Values estimated by a neural network for real and hypothetical materials

We ran ML-r²SCAN+rVV10 on InN(0001)A [P6_3mc] grown on ThO2(111) [Fm-3m] (remark: this method failed a lab check) and found that its separation work is 1.42 J/m².
We ran ML-r²SCAN+rVV10 on R-3m Ca2AsI(0001) on P4/nmm PrSF(001) (remark: this method failed a lab check) and found that its separation work is 0.26 J/m².
When NbP(001) [I4_1md] grown on Li2Se(111) [Fm-3m] is calculated with ML-r²SCAN+rVV10 (remark: this method failed a lab check), the separation work is 1.00 J/m².
We ran ML-r²SCAN+rVV10 on AlAs(110) [F-43m] grown on BaF2(111) [Fm-3m] (remark: this method failed a lab check) and found that its separation work is 1.02 J/m².
When TaB2(10-11) [P6/mmm] grown on LaTaO4(100) [P2_1/c] is calculated with ML-r²SCAN+rVV10 (remark: this method failed a lab check), the separation work is 1.08 J/m².
When Fm-3m LiF(100) on P63mc MoN(10-11), fit 3 is calculated with ML-r²SCAN+rVV10 (remark: this method failed a lab check), the separation work is 0.84 J/m².
When Bi2O2Te(101) [I4/mmm] grown on YCuS2(101) [Pnma] is calculated with ML-r²SCAN+rVV10 (remark: this method failed a lab check), the separation work is 0.76 J/m².
When Ni3Ge(111) [Pm-3m] grown on GaAs(111)B [F-43m] is calculated with ML-r²SCAN+rVV10 (remark: this method failed a lab check), the separation work is 2.24 J/m².
We ran ML-r²SCAN+rVV10 on BeO(0001)A [P6_3mc] grown on Ca3VN3(001) [Cmcm] (remark: this method failed a lab check) and found that its separation work is 2.01 J/m².
When ZrMo2(111) [Fd-3m] grown on ZnO(0001)A [P6_3mc] is calculated with ML-r²SCAN+rVV10 (remark: this method failed a lab check), the separation work is 4.27 J/m².
We ran ML-r²SCAN+rVV10 on Ca5P3O12F(11-20) [P6_3/m] grown on GaAs(110) [F-43m] (remark: this method failed a lab check) and found that its separation work is 0.56 J/m².
We ran ML-r²SCAN+rVV10 on P-4m2 Si3Ge(112) [diamond structure (110)] on Pa-3 ZnSe2(110) (remark: this method failed a lab check) and found that its separation work is 1.60 J/m².
We ran ML-r²SCAN+rVV10 on Sn(100) [I4_1/amd] grown on TaP(001) [I4_1md] (remark: this method failed a lab check) and found that its separation work is 3.31 J/m².
When NaBr(100) [Fm-3m] grown on Ni3Si(110) [Pm-3m] is calculated with ML-r²SCAN+rVV10 (remark: this method failed a lab check), the separation work is 0.96 J/m².
When ScB2(10-11) [P6/mmm] grown on PbCl2(100) [Pnma], fit 2 is calculated with ML-r²SCAN+rVV10 (remark: this method failed a lab check), the separation work is 0.99 J/m².
When Ba2ZnN2(001) [I4/mmm] grown on Ag3Sn(001) [Pmmn] is calculated with ML-r²SCAN+rVV10 (remark: this method failed a lab check), the separation work is 1.05 J/m².
We ran ML-r²SCAN+rVV10 on Rb2HgO2(001) [I4/mmm] grown on MoS2(0001) [R3m] (remark: this method failed a lab check) and found that its separation work is 0.29 J/m².
When I41md NbP(001) on P-3m1 SrMg2Bi2(0001), fit 3 is calculated with ML-r²SCAN+rVV10 (remark: this method failed a lab check), the separation work is 2.07 J/m².
We ran ML-r²SCAN+rVV10 on Ta5B6(010) [Cmmm] grown on ZnGa2O4(100) [Fd-3m] (remark: this method failed a lab check) and found that its separation work is 3.17 J/m².
When P63/mmc Ho(0001) on 6H SiC(10-10) is calculated with ML-r²SCAN+rVV10 (remark: this method failed a lab check), the separation work is 4.41 J/m².
When NaBr(100) [Fm-3m] grown on ScNiSb(100) [F-43m] is calculated with ML-r²SCAN+rVV10 (remark: this method failed a lab check), the separation work is 0.75 J/m².
When InNbO4(110) [P2/c] grown on ScNbO4(010) [P2/c], fit 2 is calculated with ML-r²SCAN+rVV10 (remark: this method failed a lab check), the separation work is 1.77 J/m².
We ran ML-r²SCAN+rVV10 on KAuO2(001) [Pmmm] grown on C(111) [Fd-3m] (remark: this method failed a lab check) and found that its separation work is 0.57 J/m².
When HfSiO4(100) [I4_1/amd] grown on LiPb(10-11) [R-3m] is calculated with ML-r²SCAN+rVV10 (remark: this method failed a lab check), the separation work is 1.15 J/m².